# Neural-network predictions for materials that may not exist

Formula, Space group, Method, Plasma frequency ωp [eV]
V4Mo3Al, "P4/mmm, #123", ML-DFT (r2SCAN), 3.80
Ti18Zn3Ga6Cu3Ag2, C2/m, ML-DFT (r2SCAN), 1.86